Al(001) bonded to N-terminated Ti₃AlN(001) (antiperovskite structure); ML-r2SCAN+rVV10 (remark: this method failed a lab check); work of separation (WoS): 2.33 J m-2
Sn(100) on Pt2Si(101) (ThH2 structure); ML-r2SCAN+rVV10 (remark: this method failed a lab check); work of separation (WoS): 1.93 J m-2
Cd(0001) on Mo2C(111) (ζ-Fe2N structure); ML-r2SCAN+rVV10 (remark: this method failed a lab check); work of separation (WoS): 2.27 J m-2
Mg(0001) bonded to RuO₂(101) (rutile structure); ML-r2SCAN+rVV10 (remark: this method failed a lab check); work of separation (WoS): 3.53 J m-2
Pt₃Sn(111) bonded to CdF₂(110) (fluorite structure); ML-r2SCAN+rVV10 (remark: this method failed a lab check); work of separation (WoS): 1.02 J m-2
Pt(111) on RuSi(110) (caesium chloride structure); ML-r2SCAN+rVV10 (remark: this method failed a lab check); work of separation (WoS): 4.24 J m-2
Ru(0001) bonded to CoSi(110) (FeSi structure); ML-r2SCAN+rVV10 (remark: this method failed a lab check); work of separation (WoS): 4.27 J m-2
Os(0001) bonded to Y₂Si₂O₇(111) (thortveitite structure); ML-r2SCAN+rVV10 (remark: this method failed a lab check); work of separation (WoS): 1.16 J m-2
Hf(0001) on Mo2N(001) (anti-anatase structure); ML-r2SCAN+rVV10 (remark: this method failed a lab check); work of separation (WoS): 4.40 J m-2
CuZn(110) bonded to TiSi(110) (FeB structure); ML-r2SCAN+rVV10 (remark: this method failed a lab check); work of separation (WoS): 2.53 J m-2
Ni(001) bonded to Mo₅Si₃(101) (W5Si3 structure); ML-r2SCAN+rVV10 (remark: this method failed a lab check); work of separation (WoS): 4.63 J m-2
Re(0001) bonded to MoB(112) (α-MoB structure); ML-r2SCAN+rVV10 (remark: this method failed a lab check); work of separation (WoS): 5.05 J m-2
W(110) on WSi-ended W5Si3(110) (W5Si3 structure); ML-r2SCAN+rVV10 (remark: this method failed a lab check); work of separation (WoS): 5.30 J m-2
AgMg(110) bonded to Li₃PO₄(110) (lithiophosphate structure); ML-r2SCAN+rVV10 (remark: this method failed a lab check); work of separation (WoS): 0.46 J m-2
Cu₃Au(111) bonded to Ta₃N₅(110) (pseudobrookite structure); ML-r2SCAN+rVV10 (remark: this method failed a lab check); work of separation (WoS): 1.37 J m-2
Be(0001) on WO3(001) (monoclinic tungsten trioxide structure); ML-r2SCAN+rVV10 (remark: this method failed a lab check); work of separation (WoS): 1.12 J m-2
CuPd(110) bonded to Ti₂N(101) (anti-rutile structure); ML-r2SCAN+rVV10 (remark: this method failed a lab check); work of separation (WoS): 3.43 J m-2
Pt(111) bonded to Ti-terminated Ti₃AlC₂(0001) (312 MAX structure); ML-r2SCAN+rVV10 (remark: this method failed a lab check); work of separation (WoS): 6.12 J m-2
CoAl(110) bonded to WB(110) (α-MoB structure); ML-r2SCAN+rVV10 (remark: this method failed a lab check); work of separation (WoS): 3.82 J m-2
NiAl(110) on Ca-ended CaZrO3(010) (orthorhombic perovskite structure); ML-r2SCAN+rVV10 (remark: this method failed a lab check); work of separation (WoS): 1.28 J m-2
Ba(110) bonded to Sc-terminated ScB₂(0001) (aluminium diboride structure); ML-r2SCAN+rVV10 (remark: this method failed a lab check); work of separation (WoS): 1.33 J m-2
CuPd(110) bonded to Sc₂Si₂O₇(110) (thortveitite structure); ML-r2SCAN+rVV10 (remark: this method failed a lab check); work of separation (WoS): 0.90 J m-2
Pb(111) on Al-ended Ti2AlC(0001) (211 MAX structure); ML-r2SCAN+rVV10 (remark: this method failed a lab check); work of separation (WoS): 1.23 J m-2
NiAl(110) on Pd-ended PdCoO2(0001) (delafossite structure); ML-r2SCAN+rVV10 (remark: this method failed a lab check); work of separation (WoS): 4.77 J m-2
Re(0001) bonded to SiO₂(101) (α-cristobalite structure); ML-r2SCAN+rVV10 (remark: this method failed a lab check); work of separation (WoS): 0.41 J m-2
Hf(0001) bonded to B-terminated Mo₂B(001) (CuAl2 structure); ML-r2SCAN+rVV10 (remark: this method failed a lab check); work of separation (WoS): 4.96 J m-2
Bi(0001) bonded to ZrO₂(001) (tetragonal zirconia structure); ML-r2SCAN+rVV10 (remark: this method failed a lab check); work of separation (WoS): 0.35 J m-2
Au(001) on NiSi(111) (MnP structure); ML-r2SCAN+rVV10 (remark: this method failed a lab check); work of separation (WoS): 2.62 J m-2
AgMg(110) bonded to GeO₂(100) (rutile structure); ML-r2SCAN+rVV10 (remark: this method failed a lab check); work of separation (WoS): 1.55 J m-2
Bi(0001) on MoO3(100) (molybdite structure); ML-r2SCAN+rVV10 (remark: this method failed a lab check); work of separation (WoS): 0.42 J m-2
NiAl(110) bonded to WSi₂(101) (molybdenum disilicide structure); ML-r2SCAN+rVV10 (remark: this method failed a lab check); work of separation (WoS): 3.16 J m-2
Re(0001) bonded to BN(110) (zinc blende structure); ML-r2SCAN+rVV10 (remark: this method failed a lab check); work of separation (WoS): 2.29 J m-2